compound  space group  system  theory  remark  result
ZrSiTe/single-layer ZrNCl contact  -  -  ML-r²SCAN+rVV10  -  unrelaxed work of separation W_sep 0.2 J/m^2
Zr  P63/mmc  dilute Zn solute  ML-DFT-r2SCAN  -  enthalpy of solution from the pure element -0.1 eV
BaTi4(AsO4)6  R-3  (0001) surface, from the bulk band edges  ML-DFT-r2SCAN  -  E_vac − E_VBM 8.1 eV
GaS(0001)/HoPd2Bi2(0001) (P-3m1) heterojunction  -  -  ML-r²SCAN+rVV10 with HSE06 band edges  4f levels left out  band offset VBM(GaS) − VBM(HoPd2Bi2) -1.8 eV
Zr3Si3Pt9Se20  #1  -  ML-r²SCAN+rVV10  -  E_f -0.7 eV per atom
interface between VB2 and CdZnTe2(001)  -  -  ML-r²SCAN with HSE06 band edges  this method failed a lab check  n-type SBH 0.7 eV
CaGa2C2  I4/mcm  La on Ca's site  ML-r²SCAN with HSE06 band edges  further charges may be stable  ε(1+/0) − E_v 1.2 eV
As5Ge40S7Se48 glass  -  -  ML-DFT-HSE06  a learned potential made the glass  estimated gap without tail states 2.0 eV
KF(100)/FeP2(101) heterojunction  -  -  ML-r²SCAN+rVV10 with HSE06 band edges  -  band offset VBM(KF) − VBM(FeP2) -3.5 eV
AlAs0.5P0.375Sb0.125/Al0.5625Ga0.4375As0.6875Sb0.3125 on InAs0.25P0.75(001)  -  -  ML-HSE06 with spin–orbit coupling  this method failed a lab check  band offset VBM(AlAs0.5P0.375Sb0.125) − VBM(Al0.5625Ga0.4375As0.6875Sb0.3125) -0.4 eV
Cs4La7Y5In10Se14(001) surface  #1  -  ML-DFT-r2SCAN  -  meta-GGA (r2SCAN) adsorption energy for *O -0.2 eV
Ca2MgSb2  Cmc21  Al on Mg's site, in the growth that favours it most  ML-r²SCAN+rVV10 with HSE06 band edges  further charges may be stable  formation energy (E_F = E_g/2) 0.3 eV
Zr15Mn2Zn6Sn3As(11-1) surface  #2  -  ML-DFT-r2SCAN  -  workfunction 3.7 eV
Cs2ZnSnS4(110) surface  #121  -  ML-DFT-r2SCAN  -  E_vac − E_VBM 3.6 eV
C2H3AgN3O4Pa  P-1  -  ML-r²SCAN+rVV10  -  electron band mass 25 m_0
B2S2O9 bilayer  -  -  ML-r²SCAN+rVV10  this method failed a lab check  work of separation 0.24 J/m^2
K4MnBr6  R-3c  -  ML-r²SCAN+U+rVV10  -  electron band mass 0.4 m_0
amorphous Si79Ba21 oxide  -  -  ML-DFT-r2SCAN  a learned potential made the glass  low-frequency dielectric constant 6.5
FeCoH  #123  -  ML-DFT-r2SCAN  -  bulk modulus B_0 190 GPa
Sr2BiZrO6  #14  Bi_Sr + Sr_Bi antisite pair, charge: 0  ML-DFT-r2SCAN  -  total energy change on exchanging the positions of two nearby atoms 0.7 eV
monolayer MoTe2 on NiSi2(111)  -  -  ML-r²SCAN+rVV10 with HSE06 band edges  this method failed a lab check  n-type SBH 0.6 eV
Im-3m Fe(110) on R-3 SbI3(01-12)  -  -  ML-r²SCAN+rVV10  this method failed a lab check  work of separation 1.6 J/m^2
Nb6PtC4(310) surface  #63  -  ML-DFT-r2SCAN  -  E_surf 2.2 J/m^2
BeBiSiN3  #9  Li_Be defect  ML-DD-RSH-CAM  further charges may be stable  acceptor ionization energy (0/1-) 0.4 eV
BaSe  #225  Ho_Ba defect  ML-DFT-HSE06  further charges may be stable; 4f levels left out  ε(1+/0) − E_v 2.8 eV
Sc2Pt5AlB2(110) surface  #127  -  ML-DFT-r2SCAN  -  workfunction 4.3 eV
Hf0.75Al0.25OxNy glass (N/(N+O) = 0.71)  -  -  ML-r²SCAN with HSE06's shift  a learned potential made the glass; this method failed a lab check  estimated Tauc optical gap 3.1 eV
H36N7P57 glass (1.981 g/cc)  -  -  ML-r²SCAN+rVV10  a learned potential made the glass  energy of formation ΔE_f 0.0 eV per atom
S0.6Ge0.3Sb0.1 glass  -  -  ML-DFT-r2SCAN  a learned potential made the glass  low-frequency dielectric constant 9
Rb3Nb3SiGeO13  #12  -  ML-DFT-r2SCAN  -  high-frequency dielectric constant 4.0
AlPO2S2  #84  -  ML-r²SCAN+rVV10  -  estimated energy gap 3.7 eV
Rb4Y5Hf2ScSe15  #12  -  ML-r²SCAN+rVV10  -  effective mass (holes) 0.8 m_0